Estimates for ideal, clean interfaces

tetragonal Ta2B(101) covered by orthorhombic Co2Si(101) by ML-estimated r2SCAN+rVV10 -> interface separation energy 5.36 J/m2
cubic GaAs(110) covered by cubic PbS(110) by ML-estimated r2SCAN+rVV10 -> interface separation energy 0.9 J/m2
Imma Zn2SnO4(100) [spinel (110)] on F-43m SiC(110) by ML-estimated r2SCAN+rVV10 -> interface separation energy 2.92 J/m2
orthorhombic Si2N2O(010) covered by δ-Ni2Si(001) by ML-estimated r2SCAN+rVV10 (remark: this method failed a lab check: work of separation) -> interface separation energy 2.4 J/m2
R-3m NaInSe2(01-12) on P63mc CdS(0001)A by ML-estimated r2SCAN+rVV10 -> interface separation energy 1.27 J/m2
Fm-3m HoS(100) on P4/nmm ZrSiS(001) by ML-estimated r2SCAN+rVV10 -> interface separation energy 1.02 J/m2
tetragonal Zr3Te(100) covered by cubic ScPd3(110) by ML-estimated r2SCAN+rVV10 -> interface separation energy 3.63 J/m2
R-3m Sb(0001) on Fm-3m NaF(100) by ML-estimated r2SCAN+rVV10 (remark: this method failed a lab check: work of separation) -> interface separation energy 0.22 J/m2
zinc-blende ZnTe(110) covered by hexagonal Re(0001) by ML-estimated r2SCAN+rVV10 (remark: this method failed a lab check: work of separation) -> interface separation energy 1.77 J/m2
tetragonal FePt(100) covered by monoclinic Pd5B2(100) by ML-estimated r2SCAN+rVV10 -> interface separation energy 3.74 J/m2
cubic Li2S(110) covered by tetragonal CuAlSe2(110) by ML-estimated r2SCAN+rVV10 -> interface separation energy 1.17 J/m2
Pm-3m Ni3Si(110) on C2/c Nb2O5(100) by ML-estimated r2SCAN+rVV10 (remark: this method failed a lab check: work of separation) -> interface separation energy 1.89 J/m2
cubic ZnS(110) covered by monoclinic BiO2(100) by ML-estimated r2SCAN+rVV10 -> interface separation energy 0.52 J/m2
SiO2(101) [P41212] covered by trigonal Er2O2Se(0001) by ML-estimated r2SCAN+rVV10 -> interface separation energy 2.32 J/m2
tetragonal Zr3Si(110) covered by AlB2-type YSi2(10-11) by ML-estimated r2SCAN+rVV10 -> interface separation energy 3.24 J/m2
β′-NbRu(101) covered by bcc Na(110) by ML-estimated r2SCAN+rVV10 -> interface separation energy 1.48 J/m2
P6/mmm TiB2(10-11) on Fm-3m LuS(100) by ML-estimated r2SCAN+rVV10 -> interface separation energy 1.84 J/m2
cubic ThN(100) covered by bcc Cs(110) by ML-estimated r2SCAN+rVV10 -> interface separation energy 0.33 J/m2
Be(0001)/ε-TaN-type TaN(10−11) interface by ML-estimated r2SCAN+rVV10 (remark: this method has passed no lab check, and failed one on pairs that react) -> work of interfacial separation per unit area 3.15 J/m2
P63/mmc Zn(0001) on Fm-3m CaSe(100) by ML-estimated r2SCAN+rVV10 (remark: this method failed a lab check: work of separation) -> interface separation energy 0.62 J/m2
Pm-3m PrHg(110) on Pnma Ni3B(011) by ML-estimated r2SCAN+rVV10 -> interface separation energy 3.37 J/m2
rock-salt InTe(111) covered by hexagonal Mg(0001) by ML-estimated r2SCAN+rVV10 -> interface separation energy 0.98 J/m2
hexagonal GaN(11-20) covered by monoclinic LaNbO4(010) by ML-estimated r2SCAN+rVV10 -> interface separation energy 2 J/m2
α-Pt2Si(112) covered by tetragonal TaP(101) by ML-estimated r2SCAN+rVV10 -> interface separation energy 2.77 J/m2
monoclinic ZrTe3(001) covered by tetragonal Ba2Nb5O9(001) by ML-estimated r2SCAN+rVV10 -> interface separation energy 1.19 J/m2
Fd-3m YIr2(111) on Im-3m Nb(110) by ML-estimated r2SCAN+rVV10 -> interface separation energy 3.98 J/m2
β-Mo2N(101) covered by TaN(11-20) [P-62m] by ML-estimated r2SCAN+rVV10 -> interface separation energy 3.71 J/m2
antifluorite K2S(111) covered by cubic LaSn3(111) by ML-estimated r2SCAN+rVV10 (remark: this method failed a lab check: work of separation) -> interface separation energy 0.28 J/m2
hexagonal Tm(0001) covered by monoclinic Pt3Si(110) by ML-estimated r2SCAN+rVV10 -> interface separation energy 4.68 J/m2
orthorhombic ScAlN2(110) [wurtzite (10-10)] covered by cubic CaO(100) by ML-estimated r2SCAN+rVV10 -> interface separation energy 1.41 J/m2
orthorhombic Ca2Sn(100) covered by tetragonal NbP(001) by ML-estimated r2SCAN+rVV10 (remark: this method failed a lab check: work of separation) -> interface separation energy 1.97 J/m2
cubic CoSi(110) covered by tetragonal Ti3Ge(110) by ML-estimated r2SCAN+rVV10 -> interface separation energy 3.12 J/m2